Approximate values: calculated results with some random noise added.

Our approximate r2SCAN meta-GGA estimate of the bulk-to-interface segregation energy ΔE_seg (GaN bulk reference) for interstitial Cu at the In0.25Ga0.75N/GaN(0001) interface (at a coverage of 2.85 × 10¹⁴ atoms cm⁻²) is -0.51 eV.
The barrier to long-range migration in three dimensions for As migration by the interstitial mechanism in Si (Fd-3m, diamond-cubic, charge +1) (remark: In r2SCAN a form with the displaced host atom further from the guest, or the host further rearranged, lies up to 0.1 eV below the lowest compact form), according to approximate HSE06 hybrid DFT, is about 0.58 eV.
The trap level E_t − E_v (0/2-) for the Ga-As pair (Ga(Ge)–As(Ge)) in rutile germanium dioxide (P4_2/mnm) (remark: at or just beyond a band edge in HSE06), according to approximate HSE06 hybrid DFT, is about 3.94 eV.
We report the approximate r2SCAN meta-GGA binding energy E_b for Si(Zr)× + Si(Zr)• ⇌ (Si(Zr)-Si(Zr))• (positive = bound) for Si on Zr's site next to Si on Zr's site in monoclinic ZrO2 (P21/c) as 0.73 eV.
Applied to the Ti-Mg pair (Ti(Hf)–Mg(Hf)) in polar orthorhombic hafnium oxide (Pca2_1) (remark: the host may rearrange around Mg_Hf–Ti_Hf(0)), approximate HSE06 hybrid DFT gives the trap level E_t − E_v (0/2-) as about 1.45 eV.
Evaluating the bulk-to-interface segregation energy ΔE_seg (GaP bulk reference) for interstitial Cu at the GaP/Si(001) interface (at a coverage of 1.69 × 10¹⁴ atoms cm⁻²) with approximate r2SCAN meta-GGA gives -0.72 eV.
For Zr(i) migration in rhombohedral alumina (Al2O3) (R-3c, corundum, +4 charge state) (remark: 2 of the search's elastic bands or relaxations gave no result, which could hide a lower path), we find the approximate r2SCAN meta-GGA barrier to long-range migration in three dimensions to be 4.63 eV.
In this work, the segregation energy E_seg from the bulk for the B impurity occupying Si site 2 in atomic plane 2 of an amorphous Ti0.50(Si,Ge)0.50 contact to Si0.5Ge0.5 (sample 4, neighbouring atoms: 1 Ti, 1 Ge and 3 Si) at the approximate HSE06 + spin-orbit coupling level is -1.0 eV.
Approximate HSE06 hybrid DFT predicts the binding energy E_b for neutral pair from neutral constituents (positive = bound) for the Fe-C pair (Fe(Ga)–C(O)) in β-gallium oxide to be -0.39 eV.
For the bulk-to-interface segregation energy ΔE_seg (Si0.5Ge0.5 bulk reference) for selenium replacing germanium or silicon at the interface of Si0.5Ge0.5 grown on (001)-oriented germanium (at a coverage of 1.55 × 10¹⁴ atoms cm⁻²) (remark: the alloy is an ordered stand-in), the approximate r2SCAN meta-GGA value is about 0.0 eV.
When the SrMoO4(101)/BeO(10-10) heterojunction is treated with approximate r2SCAN+rVV10 with HSE06 band edges, the CBM of the film relative to the substrate is about -4.30 eV.
The approximate dielectric-dependent hybrid + spin-orbit coupling number for the VBM of the first layer relative to the second layer of β-Al1.25In0.25Ga0.5O3/β-Ga2O3 on β-Ga2O3(010) (remark: this method failed a lab check: barrier for holes) is about -0.1 eV.
For a system consisting of In_Ge at the GaAs/Ge(110) heterointerface (at a coverage of 1.46 × 10¹⁴ atoms cm⁻²), the approximate r2SCAN meta-GGA segregation energy from bulk Ge is about -0.2 eV.
